Machine-learning estimates, not calculations

{"compound": "YAg(100)/Hf3Te2(001)", "method": "surrogate r2SCAN+rVV10", "work of separation [J/m²]": 1.67}
{"compound": "NbO(100)/LaBi(100)", "method": "surrogate r2SCAN+rVV10", "work of separation [J/m²]": 1.58}
{"compound": "P63/mmc Sr(0001) on P213 CoSi(110)", "method": "surrogate r2SCAN+rVV10", "work of separation [J/m²]": 2.09}
{"compound": "Zr(0001)/SiO2(100) (rutile type) interface", "method": "surrogate r2SCAN+rVV10", "remark": "this method failed a lab check: a work of adhesion's change between two substrates", "work of separation [J/m²]": 1.51}
{"compound": "ZrSe3(001)/TlF(100)", "method": "surrogate r2SCAN+rVV10", "work of separation [J/m²]": 0.29}
{"compound": "Li(110)/BaPdS2(110)", "method": "surrogate r2SCAN+rVV10", "remark": "this method failed a lab check: work of separation", "work of separation [J/m²]": 1.67}
{"compound": "bcc W(111)/cubic ZnS(110)", "method": "surrogate r2SCAN+rVV10", "remark": "this method failed a lab check: work of separation", "work of separation [J/m²]": 2.11}
{"compound": "Zr(0001)/Ag2SiS3(001)", "method": "surrogate r2SCAN+rVV10", "remark": "this method failed a lab check: work of separation", "work of separation [J/m²]": 2.16}
{"compound": "Li2Se(110)/SrO2(001)", "method": "surrogate r2SCAN+rVV10", "work of separation [J/m²]": 0.39}
{"compound": "Y2BiO2(001)/Nb2GaC(0001)", "method": "surrogate r2SCAN+rVV10", "work of separation [J/m²]": 3.11}
{"compound": "R-3c Ti2O3(11-20) on P-3m1 Ti2O(01-11)", "method": "surrogate r2SCAN+rVV10", "work of separation [J/m²]": 2.63}
{"compound": "YMg(100)/V2B3(010)", "method": "surrogate r2SCAN+rVV10", "work of separation [J/m²]": 2.73}
{"compound": "HfSi(210)/fcc Co(110)", "method": "surrogate r2SCAN+rVV10", "work of separation [J/m²]": 4}
{"compound": "Fd-3m YIr2(110) on Pm-3m MgPd(100)", "method": "surrogate r2SCAN+rVV10", "work of separation [J/m²]": 3.4}
{"compound": "Cmcm NiB(010) on Pm-3m Ti3AlN(110)", "method": "surrogate r2SCAN+rVV10", "work of separation [J/m²]": 4.24}
{"compound": "Ta2B(101)/CaTi2O4(010)", "method": "surrogate r2SCAN+rVV10", "work of separation [J/m²]": 3.1}